Approximate values: calculated results with some random noise added.

The entry for a (20-21) grain boundary in Ru with O at interstitial sites 1 and 3 records the approximate LDA (VASP, on a learned potential's structure) average segregation energy per defect as about -1.5 eV.
Result for a Σ9(221) grain boundary in Rh with substitutional F at the loose site, approximate r2SCAN (Ansatz, on a learned potential's structure, mesh ang: 32) level, average segregation energy per defect: about -1.72 eV.
Method: approximate r2SCAN (Ansatz, on a learned potential's structure, mesh ang: 32); property: average segregation energy per defect; structure: a Σ11(113) GB in Mo with interstitial C at site 1; value: about -3.03 eV.
Within the approximate r2SCAN (Ansatz, on a learned potential's structure, mesh ang: 32, spin orbit: True) approximation, the average segregation energy per defect for a Σ3(112) grain boundary in W with O at interstitial site 1 takes the value -1.55 eV.
The short answer is that the approximate r2SCAN average segregation energy per defect for a Σ3(112) Mo bicrystal with O inserted at grain-boundary interstitial site 2 (3× supercell) is -2.04 eV.
Result for a Σ5(310) boundary in Cu with co-segregated S (interstitial position 1) and O (open substitutional position), approximate r2SCAN level, average segregation energy per defect: about -0.7 eV.
With exchange and correlation described by approximate r2SCAN (VASP, on a learned potential's structure, mesh ang: 32), the average segregation energy per defect for the (21-30) ruthenium grain boundary containing an interstitial carbon impurity in cavity 1 is -1.48 eV.
For a system consisting of a Σ11(113) grain boundary in Cu with O at interstitial site 1 (2-fold supercell), the approximate r2SCAN (VASP, on a learned potential's structure, coarse mesh) average segregation energy per defect is about -1.02 eV.
In this work, the average segregation energy per defect for the (110) twist boundary (Σ = 3) of molybdenum with S occupying the spacious Mo site at the approximate r2SCAN (Ansatz, on a learned potential's structure, mesh ang: 32) level is about -1.4 eV.
Applied to a Σ11(332) GB in Cu with interstitial C (site 1) and substitutional O (open site), approximate r2SCAN (Ansatz, on a learned potential's structure, grain ang: 15, mesh ang: 32, relaxed ang: 11) gives the average segregation energy per defect as about -1.0 eV.
Modelling the (20-23) ruthenium grain boundary containing an interstitial carbon impurity in cavity 3 with approximate r2SCAN (VASP, on a learned potential's structure, coarse mesh), one finds that the average segregation energy per defect is -0.81 eV.
Note that the approximate r2SCAN (VASP, on a learned potential's structure, cutoff ev: 450, mesh ang: 32, semicore: True) average segregation energy per defect for the S-doped Ru (10-15) GB (substitutional, loose site) is about -1.35 eV.
Approximate r2SCAN | a Σ13(134) grain boundary in Mo with its roomy atom taken out and its tight atom taken out | average segregation energy per defect | -2.37 eV
In this work, the average segregation energy per defect for the (11-21) grain boundary of Ru interstitially co-doped with O at site 1 and C at site 3 at the approximate r2SCAN level is -0.5 eV.
Entry for a Σ27(115) copper grain boundary with sulfur replacing the host atom at the spacious site: approximate r2SCAN (Ansatz, on a learned potential's structure, mesh ang: 32) average segregation energy per defect = -0.5 eV.
If you need the average segregation energy per defect for Co Σ11(113) with P_Co at the tight GB site, approximate r2SCAN gives -0.21 eV.
Estimated average segregation energy per defect for Co Σ11(113) with Si_Co at the tight GB site (approximate r2SCAN): 0.30 eV.
Note that the approximate r2SCAN (VASP, on a learned potential's structure, coarse mesh) average segregation energy per defect for a Σ19(116) grain boundary in Ir (second configuration) with a vacancy at the tight site is -1.1 eV.
